Surrogate-model predictions

wurtzite AlN, boron in place of one aluminum atom next to substitutional cadmium on the aluminum sublattice; surrogate HSE06 (remark: shallow levels aren't counted); transition level above valence band (0/-1): 1.28 eV
monoclinic Ga2O3, Ta_Ga substitutional defect immediately neighbouring one Mo atom in place of a host Ga atom; surrogate HSE06 (remark: shallow levels aren't counted); position of the +4/+3 level above the VBM: 1.36 eV
monoclinic ZrO2, F substituting for O paired with an extra, interstitial O atom; estimated HSE06 (remark: shallow levels aren't counted); ε(+2/+1) above the valence band maximum: 0.73 eV
monoclinic HfO2 [P21/c], interstitial Mn next to interstitial O; estimated HSE06 (remark: shallow levels aren't counted); location of ε(+1/0) above the valence band edge: 2.43 eV